ML-r2SCAN+rVV10 predicts that Ag(001) on Al2SiO5(101) (andalusite structure) (remark: this method failed a lab check) has a W_sep of 0.60 J/m². ML-hybrid DFT (HSE06) predicts that a substitutional Al impurity (AlB) in γ-orthorhombic B (remark: further charges may be stable) has a (0/+1) CTL above the VBM of 0.81 eV. ML-DFT (r2SCAN) gives Co4AuGa12 (Im-3, no. 204) a heat of formation of -0.14 eV atom⁻¹. ML-r2SCAN+rVV10 predicts that Al2Ge5O13 (P2/m, no. 10) has a conduction-band effective mass of 0.33 m_0. ML-r2SCAN with hybrid band edges gives amorphous B0.6Si0.4O1.03N0.44 on 3C-SiC (remark: a learned potential made the glass; this method failed a lab check) a conduction-edge offset (B0.6Si0.4O1.03N0.44 minus 3C-SiC) of 3.87 eV. ML-DFT (r2SCAN) predicts that CrBi4MoO12(0001) surface (R3m, no. 160) has an IP of 7.07 eV. ML-DFT (r2SCAN) predicts that MgHg2Se3 (Imm2, no. 44) has an optical dielectric constant calculated with r2SCAN of 8.2. ML-r2SCAN with HSE06 band edges gives N on the Al site (NAl) in BAl2N3 (Cm, no. 8) (remark: further charges may be stable) a (-1/0) CTL above the VBM of 2.78 eV. ML-r2SCAN+rVV10 predicts that Sr3SbCl3 (Pm-3m, no. 221) has an effective hole mass of 0.44 m_0. ML-r2SCAN+rVV10 predicts that amorphous C91H4B5 at 2.377 g/cm³ (remark: a learned potential made the glass) has a Young's modulus of 315 GPa. ML-DFT (r2SCAN) gives ordered Mg0.6Hg0.1Zn0.3 (P63mc, no. 186) a predicted energy band gap of 0.00 eV. ML-DFT (r2SCAN) gives the largely disordered Pb3Zn/ZrO2 interface (remark: a learned potential made the glass; this method failed a lab check) an effective work function (EWF) of 4.03 eV. ML-DFT (r2SCAN) predicts that LaNiZn2Al (Imm2) has a G of 25.8 GPa. ML-DFT (r2SCAN) gives Na3NpO4(OH)2 (Fdd2, no. 43) an incompressibility of 40.8 GPa. ML-r2SCAN+U gives Tl2Cu3MoCl3F9 (C2/m, no. 12) a heat of formation of -1.86 eV atom⁻¹. ML-r2SCAN+rVV10 predicts that hexagonal Ru(10-10) on top of hexagonal Ti(10-11) (remark: this method failed a lab check) has a W_sep of 6.03 J/m². ML-DFT (r2SCAN) gives a single silicon impurity atom in bcc Cu an enthalpy of solution from the pure element of -0.16 eV. ML-DFT (r2SCAN) gives Ca3AlSb3(100) surface (Pnma, no. 62) a surface formation energy of 0.48 J/m². ML-hybrid DFT (HSE06) gives BaMgSnSe4 (Ama2, no. 40) a predicted energy band gap of 2.86 eV. ML-r2SCAN+rVV10 gives a-Al25.1Te12.4O62.5 (remark: a learned potential made the glass) a formation energy per atom of -2.42 eV atom⁻¹. ML-DFT (r2SCAN) gives the TaCa/HfSiO4 interface (remark: a learned potential made the glass) an ideal work of separation with unrelaxed surfaces of 2.51 J/m². ML-hybrid DFT (HSE06) gives Rb3Sr2CdF9 (P-3m1, no. 164) a predicted energy band gap of 7.07 eV. ML-r2SCAN+rVV10 gives MgCd2Te3 (P4212, no. 90) (remark: without LO-TO splitting) a top zone-centre optical mode of 262 1/cm. ML-hybrid DFT (HSE06) gives the (001) surface of Ba6Mg2Ge3O14 (Cm) (from the bulk band edges) an IP of 5.34 eV.